Compound & Method & Free energy of segregation to grain boundaries [eV] \\
\hline
Ru with Se in solid solution (400 K) & ML-DFT-r2SCAN & -1.3 \\
Ag with Mg in solid solution (450 K) & ML-DFT-r2SCAN & -0.2 \\
Tl in Au at 850 K & ML-DFT-r2SCAN & -0.4 \\
Pt with C in solid solution (600 K) & ML-DFT-r2SCAN & -0.4 \\
Au in Al at 500 K & ML-DFT-r2SCAN & -0.5 \\
Ni with Zn in solid solution (650 K) & ML-DFT-r2SCAN & -0.2 \\
Al in Ru at 900 K & ML-DFT-r2SCAN & -0.4 \\
Pt with Be in solid solution (600 K) & ML-DFT-r2SCAN & -0.4 \\
Ag with Zn in solid solution (900 K) & ML-DFT-r2SCAN & -0.1 \\
boron in hexagonal close-packed cobalt at 400 K & ML-DFT-r2SCAN & -1.3 \\
Ir with Br in solid solution (750 K) & ML-DFT-r2SCAN & -1.8 \\
Cu with Y in solid solution (750 K) & ML-DFT-r2SCAN & -1.4 \\
Mo with Be in solid solution (600 K) & ML-DFT-r2SCAN & -1.4 \\
Co with Ru in solid solution (600 K) & ML-DFT-r2SCAN & -0.2 \\
Ru with Zr in solid solution (700 K) & ML-DFT-r2SCAN & -0.6 \\
Ag with Se in solid solution (550 K) & ML-DFT-r2SCAN & -0.3 \\
Ni with I in solid solution (800 K) & ML-DFT-r2SCAN & -1.3 \\
zirconium in hexagonal close-packed cobalt at 550 K & ML-DFT-r2SCAN & -0.9 \\
Ca in Ti at 750 K & ML-DFT-r2SCAN & -0.3 \\
rhodium in hexagonal close-packed cobalt at 500 K & ML-DFT-r2SCAN & -0.2 \\
Pt with Co in solid solution (550 K) & ML-DFT-r2SCAN & 0.0 \\
Al with Zr in solid solution (900 K) & ML-DFT-r2SCAN & -0.4 \\
Al with Ir in solid solution (450 K) & ML-DFT-r2SCAN & -0.6 \\
Cu with Sb in solid solution (650 K) & ML-DFT-r2SCAN & -0.7 \\